Estimates from a network trained on simulations for possibly hypothetical materials.

When SnFe4Ca2P3 [No. 99] is calculated with ML-r2SCAN, the magnitude of the spin polarization at the Fermi level is 1 %.
We ran ML-r2SCAN+rVV10 on Mo(110) on LaScO3(001) (orthorhombic perovskite type) (remark: this method failed a lab check) and found that its θc is 114 degrees.
When AuIr8La3 [No. 160] is calculated with ML-r2SCAN, the DOS at EF with SOC is 0.9 per eV per atom.